| compound | symmetry | functional | reflectance at 633 nm [%] |
|---|---|---|---|
| HfZr3Ru2Au2 | P-42m | ML-r²SCAN | 51.7 |
| La4B2C5 | C2/m, no. 12 | ML-r²SCAN | 37.9 |
| yttrium iridium silicide Y4Ir7Si6 | Im-3m, no. 229 | ML-r²SCAN | 46.9 |
| Ti4BVO2 | P-6m2 | ML-r²SCAN | 54.3 |
| Ga2MoZn intermetallic | P4/mmm, no. 123 | ML-r²SCAN | 46.3 |
| Zr9Ta2C10O2 | R3m | ML-r²SCAN | 34.1 |
| HfMn4VGe7Rh | C2/m, no. 12 | ML-r²SCAN | 52.9 |
| thulium barium nitride Tm3BaN | Pm-3m, no. 221 | ML-r²SCAN | 43.7 |
| ordered Ba0.8Sr1.2LuS4 | I4/mmm, no. 139 | ML-r²SCAN | 11.0 |
| Pd3Al7 | Im-3m | ML-r²SCAN | 57.7 |
| Sb12Ir2PtAu3 | P2_1/c, no. 14 | ML-r²SCAN | 57.9 |
| platinum gallium arsenide Pt2Ga10As | Fmmm, no. 69 | ML-r²SCAN | 71.3 |
| Ca3Mg2In intermetallic | P-3m1, no. 164 | ML-r²SCAN | 58.3 |
| Ti2OBr | P4/mmm, no. 123 | ML-r²SCAN | 50.1 |
| Y4AgPt intermetallic | I422, no. 97 | ML-r²SCAN | 58.6 |
| NiGe4Bi3TeRh3 | Cmmm, no. 65 | ML-r²SCAN | 56.0 |
| NbTa2Ag2 | Cmcm | ML-r²SCAN | 59.5 |
| ScGa2FeCoRh3 | I-4c2, no. 120 | ML-r²SCAN | 54.0 |
| rhodium barium selenide Rh3BaSe4 | P-43m, no. 215 | ML-r2SCAN+rVV10 | 40.4 |
| BaAu2Pt intermetallic | R3m, no. 160 | ML-r²SCAN | 46.2 |
| Si4Ni3AgPdPt | R3m, no. 160 | ML-r²SCAN | 50.0 |
| Ta2RhPt6 intermetallic | C2/m, no. 12 | ML-r²SCAN | 57.5 |
| zirconium iridium copper germanide Zr2IrCu3Ge4 | P-4m2, no. 115 | ML-r²SCAN | 57.8 |
| Y3GaAl3 intermetallic | Imm2, no. 44 | ML-r²SCAN | 48.0 |
| GeIn5 | P4/mmm, no. 123 | ML-r²SCAN | 88.4 |
| Sr2LaRh intermetallic | R3m, no. 160 | ML-r²SCAN | 48.3 |
| Ca2Ir2In3 intermetallic | C2/m, no. 12 | ML-r²SCAN | 50.9 |
| CaN3Al8 | P3m1, no. 156 | ML-r²SCAN | 56.9 |
| Hf2Ge2Pd | I4/mmm, no. 139 | ML-r²SCAN | 51.0 |
| Ba6Ga3Fe4Pt16 intermetallic | Cmmm, no. 65 | ML-r²SCAN | 52.7 |
| SrLaPd5Zn2 intermetallic | P4/mmm, no. 123 | ML-r²SCAN | 51.3 |
| Nb2FeGa3 | P63/mmc | ML-r²SCAN | 52.2 |